Machine-learning estimates, not calculations

At the ML-predicted r2SCAN+rVV10 level, a Pm-3m RuAl(110)/Fd-3m MgSc2S4(110) junction (remark: this method failed a lab check: work of separation) shows an ideal work of separation (W_sep) of 1.52 J/m².

At the ML-predicted r2SCAN+rVV10 level, I4/m Ti5Te4(110) on R-3 ZnSnF6(01-12) (remark: this method failed a lab check: work of separation) shows an ideal work of separation (W_sep) of 0.58 J/m².

At the ML-predicted r2SCAN+rVV10 level, a P63/mmc Ti2GaC(0001)/Fm-3m CoSi2(110) junction shows an ideal work of separation (W_sep) of 4.86 J/m².

According to ML-predicted r2SCAN+rVV10, a P4/mmm CuAu(101)/P6/mmm ScB2(11-20) junction has an ideal work of separation (W_sep) of 3.29 J/m².